{"compound": "a-Fe-Co-Ni-B (25 at.% Co, 8 at.% Ni and 6 at.% B, balance Fe)", "method": "ML-r2SCAN meta-GGA", "remark": "a learned potential made the glass", "density ρ [g/cm³]": 7.94}
{"compound": "amorphous Hf77Ge23 oxynitride with 50% N", "method": "ML-r2SCAN+rVV10", "remark": "a learned potential made the glass", "density ρ [g/cm³]": 8.97}
{"compound": "melt-quenched amorphous tantalum scandium oxide (Sc/(Ta+Sc) = 0.25)", "method": "ML-r2SCAN+rVV10", "remark": "a learned potential made the glass", "density ρ [g/cm³]": 7.04}
{"compound": "amorphous La55Ti38Y7 oxide", "method": "ML-r2SCAN+rVV10", "remark": "a learned potential made the glass", "density ρ [g/cm³]": 5.45}
{"compound": "amorphous Si81Li16Al3 oxide", "method": "ML-r2SCAN+rVV10", "remark": "a learned potential made the glass", "density ρ [g/cm³]": 2.26}
{"compound": "amorphous Bi60Zr25Al15 oxide", "method": "ML-r2SCAN+rVV10", "remark": "a learned potential made the glass", "density ρ [g/cm³]": 7.18}
{"compound": "a-Cu-Zr-Nb-P (28 at.% Zr, 28 at.% Nb and 15 at.% P, balance Cu)", "method": "ML-r2SCAN meta-GGA", "remark": "a learned potential made the glass", "density ρ [g/cm³]": 7.32}
{"compound": "melt-quenched amorphous silicon boron aluminum oxide (B/(Si+B+Al) = 0.36, Al/(Si+B+Al) = 0.12)", "method": "ML-r2SCAN+rVV10", "remark": "a learned potential made the glass", "density ρ [g/cm³]": 2.12}
{"compound": "melt-quenched amorphous titanium zinc tantalum oxide (Zn/(Ti+Zn+Ta) = 0.19, Ta/(Ti+Zn+Ta) = 0.06)", "method": "ML-r2SCAN+rVV10", "remark": "a learned potential made the glass", "density ρ [g/cm³]": 4.55}
{"compound": "amorphous Si65Ca35 oxynitride with 44% N", "method": "ML-r2SCAN+rVV10", "remark": "a learned potential made the glass", "density ρ [g/cm³]": 2.86}
{"compound": "melt-quenched amorphous zinc aluminum gallium oxide (Al/(Zn+Al+Ga) = 0.39, Ga/(Zn+Al+Ga) = 0.19)", "method": "ML-r2SCAN+rVV10", "remark": "a learned potential made the glass", "density ρ [g/cm³]": 4.40}
{"compound": "amorphous Si48La36Ge16 oxide", "method": "ML-r2SCAN+rVV10", "remark": "a learned potential made the glass", "density ρ [g/cm³]": 4.28}
{"compound": "a-Co-Fe-B (34 at.% Fe and 24 at.% B, balance Co)", "method": "ML-r2SCAN meta-GGA", "remark": "a learned potential made the glass", "density ρ [g/cm³]": 7.81}
{"compound": "melt-quenched amorphous Se-In (35 at.% In, balance Se)", "method": "ML-r2SCAN+rVV10", "remark": "a learned potential made the glass", "density ρ [g/cm³]": 5.43}
{"compound": "amorphous Fe51B29Co20", "method": "ML-r2SCAN meta-GGA", "remark": "a learned potential made the glass", "density ρ [g/cm³]": 7.42}
{"compound": "melt-quenched amorphous aluminum silicon sodium oxide (Al₀.₇₆Si₀.₂Na₀.₀₄O₁.₅₆)", "method": "ML-r2SCAN+rVV10", "remark": "a learned potential made the glass", "density ρ [g/cm³]": 2.93}
{"compound": "melt-quenched amorphous silicon lead magnesium oxide (Pb/(Si+Pb+Mg) = 0.27, Mg/(Si+Pb+Mg) = 0.16)", "method": "ML-r2SCAN+rVV10", "remark": "a learned potential made the glass", "density ρ [g/cm³]": 4.34}
{"compound": "melt-quenched amorphous S-As-Ge-Te (28 at.% As, 14 at.% Ge and 10 at.% Te, balance S)", "method": "ML-r2SCAN+rVV10", "remark": "a learned potential made the glass", "density ρ [g/cm³]": 3.49}
{"compound": "amorphous Ni50Zr50 oxide", "method": "ML-r2SCAN+rVV10", "remark": "a learned potential made the glass", "density ρ [g/cm³]": 5.64}
{"compound": "melt-quenched amorphous boron potassium oxide (B₀.₉₃K₀.₀₇O₁.₄₃)", "method": "ML-r2SCAN+rVV10", "remark": "a learned potential made the glass", "density ρ [g/cm³]": 2.05}
{"compound": "melt-quenched amorphous ITO (In:Sn = 74:26)", "method": "ML-r2SCAN+rVV10", "remark": "a learned potential made the glass", "density ρ [g/cm³]": 6.82}
{"compound": "melt-quenched amorphous silicon aluminum boron oxide (Al/(Si+Al+B) = 0.25, B/(Si+Al+B) = 0.18)", "method": "ML-r2SCAN+rVV10", "remark": "a learned potential made the glass", "density ρ [g/cm³]": 2.26}
{"compound": "melt-quenched amorphous aluminum magnesium silicon boron oxide (Mg/(Al+Mg+Si+B) = 0.32, Si/(Al+Mg+Si+B) = 0.15, B/(Al+Mg+Si+B) = 0.06)", "method": "ML-r2SCAN+rVV10", "remark": "a learned potential made the glass", "density ρ [g/cm³]": 2.89}
{"compound": "melt-quenched amorphous hafnium tantalum lanthanum oxide (Ta/(Hf+Ta+La) = 0.24, La/(Hf+Ta+La) = 0.06)", "method": "ML-r2SCAN+rVV10", "remark": "a learned potential made the glass", "density ρ [g/cm³]": 8.93}
{"compound": "amorphous Lu85Si15 oxynitride with 50% N", "method": "ML-r2SCAN+rVV10", "remark": "a learned potential made the glass", "density ρ [g/cm³]": 8.86}
{"compound": "melt-quenched amorphous Se-Ge-Te (34 at.% Ge and 25 at.% Te, balance Se)", "method": "ML-r2SCAN+rVV10", "remark": "a learned potential made the glass", "density ρ [g/cm³]": 4.70}
{"compound": "melt-quenched amorphous Se-Sb-Ge (17 at.% Sb and 7 at.% Ge, balance Se)", "method": "ML-r2SCAN+rVV10", "remark": "a learned potential made the glass", "density ρ [g/cm³]": 4.68}
{"compound": "melt-quenched amorphous SiBON (30.2 at.% Si, 8 at.% B, 40.1 at.% O and 21.6 at.% N)", "method": "ML-r2SCAN+rVV10", "remark": "a learned potential made the glass", "density ρ [g/cm³]": 2.41}
{"compound": "melt-quenched amorphous Se-Te-Ti (29 at.% Te and 17 at.% Ti, balance Se)", "method": "ML-r2SCAN+rVV10", "remark": "a learned potential made the glass", "density ρ [g/cm³]": 4.81}
{"compound": "melt-quenched amorphous Sb-As-Se-W (23 at.% As, 19 at.% Se and 9 at.% W, balance Sb)", "method": "ML-r2SCAN+rVV10", "remark": "a learned potential made the glass", "density ρ [g/cm³]": 6.08}
{"compound": "melt-quenched amorphous Si-Te-S-Se (32 at.% Te, 15 at.% S and 15 at.% Se, balance Si)", "method": "ML-r2SCAN+rVV10", "remark": "a learned potential made the glass", "density ρ [g/cm³]": 3.49}
{"compound": "amorphous Si31Se69", "method": "ML-r2SCAN+rVV10", "remark": "a learned potential made the glass", "density ρ [g/cm³]": 3.28}